Estimated by a model fitted to DFT

formula; method; remark; work of separation per unit area [J/m^2]
Na(100) [Im-3m]/Hf2Si(001) [I4/mcm]; ML-predicted r²SCAN+rVV10; -; 1.16
Na(110) [Im-3m]/MgWO4(010) [P2/c]; ML-predicted r²SCAN+rVV10; this method failed a lab check: work of separation; 0.55